ML estimates for materials that may not exist

At the ML-r²SCAN+U level, Na2CeMnO4 (space group P-62c) shows a hole density of states mass of 12.7 m_e. At the ML-DFT-r2SCAN level, Cs2O2 (space group P-6m2) shows a mean longitudinal polar phonon of 32.1 meV. According to ML-DFT-r2SCAN, Lu2InPt2O8 (space group P2_1) (temp. 300 K) has a median free path (heat carriers) of 57 nm. At the ML-r²SCAN shifted to the HSE06 gap level, Sc2Sn(PO4)2 (space group P-3) shows an efficiency of an ideal solar cell 0.5 μm thick by direct absorption of 0.1 %. At the ML-DFT-r2SCAN level, Gd2Sc3InAg3Pt3 (space group R-3m) shows a unscreened plasma energy of free electrons of 3.00 eV. According to ML-r²SCAN+rVV10 and r²SCAN, SrLi2SiSe3S (space group P1) has a largest harvesting figure of 1.60 GPa. At the ML-r²SCAN with HSE06's shift level, amorphous Ta53Mg28La19 oxide (remark: a learned potential made the glass; this method failed a lab check) shows a refractive index at 633 nm of 2.015. According to ML-r²SCAN+rVV10, amorphous Hf59N26H15 at 2.031 g/cm³ (remark: a learned potential made the glass; the potential biases the coordination) has a mean coordination of 6.9. At the ML-r²SCAN+rVV10 level, AgCrSnTe4 (space group P4/nmm) shows a largest spin moment within a sphere of 3.15 μB. At the ML-r²SCAN+U level, Y2MoO6 (space group P321) shows a bulk over shear modulus of 2.72. At the ML-r²SCAN+U+rVV10 level, V4Ni13H2O24 (space group P63/mmc) shows a net magnetic moment of 0.002 μB per atom. According to ML-r²SCAN+rVV10, Ga7Bi3 (space group Cmmm) has a bulk over shear modulus of 6.27. According to ML-r²SCAN shifted to the HSE06 gap, Zr3Cu3Bi4 (space group I-43d) has an onset of direct absorption at 1 per μm of 0.81 eV. At the ML-r²SCAN+rVV10 level, Ca3V2O8 (100) deposited on SrO (100), coincidence cell 2 shows a shortest distance across of 2.24 Å. At the ML-r²SCAN with spin–orbit coupling level, Rb2Ge2Se5 (space group I-42m) shows a valence spin splitting coefficient α of 0.0905 eV Å. At the ML-DFT-r2SCAN level, Ba6Ir3Te (space group P2_1/m) shows a states at Fermi level with spin-orbit coupling of 0.405 per eV per atom. According to ML-DFT-r2SCAN, BaSrCa8Ag7 (space group Cmmm) has a resistivity times mean free path along worst axis of 20.6 ×10⁻¹⁶ Ω m². According to ML-DFT-r2SCAN, NiPt4Ag (space group P4/mmm) has a volume of 14.9 Å³ per atom. According to ML-DFT-r2SCAN, SrIrNGe2 (space group P4/nmm) has a lowest plasmon of 15.3 eV. According to ML-r²SCAN+rVV10 and r²SCAN, Ba2Sr2Bi2O (space group I4/mmm) has a strongest infrared line's intensity of 1437 km/mol. At the ML-r²SCAN+rVV10 shifted to the HSE06 gap level, CsCdInCl6 (space group P312) shows an efficiency of an ideal solar cell 0.5 μm thick by direct absorption of 0.0 %. According to ML-DFT-r2SCAN, Mg2Zr2Cu7Ni2Sn4 (space group Pmm2) has a cohesive energy of 4.03 eV/atom. At the ML-DFT-r2SCAN level, CdPt3O7 (space group P2/c) shows a Young's modulus of 147 GPa. At the ML-r²SCAN+U+rVV10 shifted to the HSE06 gap level, Ca2Mn3Ge6PbBr24 (space group P-1) shows a direct absorption at 589 nm of 0.0 per μm.